A fitted model's guesses for possibly hypothetical materials (not calculations).

When the (10-11) face of rhombohedral LiGeF3 (R-3) is calculated with ML-r2SCAN+rVV10, the surface energy γ is 0.25 J/m2.

When the (210) surface of Tl10Te2Mo3O20 (P213) is calculated with ML-r2SCAN+rVV10, the surface energy γ is 0.44 J/m2.

When the (-111) face of triclinic Rb2Ga4Sn2Bi2Te4Se (P-1) is calculated with ML-r2SCAN+rVV10, the surface energy γ is 0.42 J/m2.

We ran ML-r²SCAN on the (123) face of orthorhombic MgRh5Ga6 (Immm) and found that its surface energy γ is 1.08 J/m2.